Estimated by a model fitted to DFT

[ML-predicted r²SCAN+rVV10] Cr(110) on Si3N4(10−10) (α-silicon nitride structure) (remark: this method failed its lab check): interfacial work of separation = 2.65 J/m2